# Approximate values from a learned model for known or invented materials (not first-principles results)

1. Tb2Tc2O7 in Fd-3m, (210)-oriented surface, from the bulk band edges: ML-r2SCAN (remark: 4f levels left out) E_vac − E_VBM 4.77 eV
2. SrCaH2Cl2 in P4mm, (110) surface, from the bulk band edges: ML-HSE06 E_vac − E_VBM 6.33 eV